Al2Mg4AgNaO8 in Pc / ML-r²SCAN / K0: 119 GPa
GaCuTeS in Cc, Cu-site Mg / ML-DD-RSH-CAM (remark: further charges may be stable) / (+/0) thermodynamic transition level above the valence band edge: 1.96 eV
Ga2Ta3Zr in Cmcm / ML-r²SCAN / K0: 171 GPa
PaMg14Li3N12 in P2_1 / ML-r²SCAN / K0: 117 GPa
amorphous As42Sb23Se35 (at.%) / an ML model of a learned potential / mass density ρm: 4.92 g cm⁻³
Li2Rb2F in C2/c, (20-1) slab / ML-r²SCAN / surface formation energy: 0.13 J/m²
yttrium selenide fluoride (YSeF) in P2_1/m, Y-site Zr / ML-HSE06 (remark: further charges may be stable) / (+/0) thermodynamic transition level above the valence band edge: 2.16 eV
strontium hexafluorogermanate (SrGeF6) in R-3m, (10-10) slab, from the bulk band edges / ML-r²SCAN / IP: 9.91 eV
NiAgF3 in R-3, Ag–Ni antisite pair, charge: 0 / ML-r²SCAN / energy cost of swapping two nearby atoms: 1.34 eV
Fr2BrCl in R-3m / ML-r2SCAN+rVV10 / predicted Eg: 4.48 eV
interface of NaSbO3 with BaZr0.5Ge0.5O3, coherently strained to (001)-oriented BaSnO3 / an ML model of a dielectric-dependent hybrid + SOC (remark: this method failed a lab check) / conduction band step from the first layer to the second layer: 3.60 eV
CdAl2SiN4 in Pmn21 / ML-r²SCAN / static εr: 9.2
interface of MgSSe (6.25% Se) with ZnCdSe (56.25% Zn), coherently strained to (001)-oriented ZnSe / ML-HSE06 + SOC (remark: this method failed a lab check) / conduction band step from the first layer to the second layer: -1.00 eV
film of CuPd (110) on YAlO3 (010) / ML-r2SCAN+rVV10 (remark: this method failed a lab check) / interfacial cleavage energy: 1.91 J/m²
VGe3 in Pm-3m, (110) surface / ML-r²SCAN / work function: 4.42 eV
monolayer SnS in contact with Td-MoTe2 / ML-r2SCAN+rVV10 with HSE06 band edges (remark: this method failed a lab check) / Ec − EF at the interface: 1.62 eV
a-Zn0.6Ho0.4O1.2 on Si3Ge / ML-r2SCAN with hybrid band edges (remark: a learned potential made the glass; this method failed a lab check; 4f levels left out) / conduction-band offset ΔEc (insulator minus the semiconductor): 0.44 eV
Ni3CoZr4CaP2O19 in Ima2 / ML-r2SCAN+U and HSE06 / static εr: 15.4
Ga10La24Ge2As9Se12 in Imm2 / ML-r²SCAN / formation enthalpy: -1.69 eV per atom
Bi2ZnRuHf2 in I-42d, temp. 300 K / ML-r²SCAN / lattice thermal conductivity without isotope scattering: 5.8 W/(m K)
CaF2 (111) (Fm-3m)/Ca2ZnN2 (001) (I4/mmm) / ML-r2SCAN+rVV10 with HSE06 band edges / valence band step from the substrate to the film: -6.81 eV
TiNiS3 in R-3 / ML-r2SCAN and HSE06 / ε_inf: 13.0
interface of K0.5Na0.5Ta0.75Nb0.25O3 with PbZr0.5Ti0.5O3, coherently strained to (001)-oriented AgTaO3 / an ML model of a dielectric-dependent hybrid + SOC (remark: this method failed a lab check) / conduction band step from the first layer to the second layer: 0.60 eV
amorphous Co75Zr8Y6B11 (at.%) / ML-r²SCAN (remark: a learned potential made the glass; the modulus is about 15% above a fully relaxed glass's) / Young's modulus: 133 GPa
Tb6Mn3Si8Au3 in P6_3mc / ML-r²SCAN (remark: 4f levels left out) / predicted Eg: 0.00 eV
amorphous Sb32Se41S27 (at.%) / ML-r²SCAN (remark: a learned potential made the glass) / static dielectric constant: 22.0
SnBe12Mg3S16 in I-43m, (110) slab / ML-r²SCAN / surface formation energy: 0.53 J/m²
amorphous SnO2–Ga2O3–ZnO–In2O3 (61.6 mol% SnO2, 14 mol% Ga2O3, 22.1 mol% ZnO, 2.3 mol% In2O3) / ML-r²SCAN (remark: a learned potential made the glass) / static dielectric constant: 14.1
amorphous As14Te86 (at.%) / ML-HSE06 (remark: a learned potential made the glass) / predicted energy gap excluding band tails: 1.14 eV
RuMnCs2O6 in C2/m / ML-r²SCAN / K0: 37.5 GPa
bilayer of TiOCl / ML-r2SCAN+rVV10 (remark: this method failed a lab check) / reversible work of separation per unit interface area: 0.223 J/m²
α-gallium germanium telluride, (01-12) slab / ML-r2SCAN+rVV10 / IP: 5.01 eV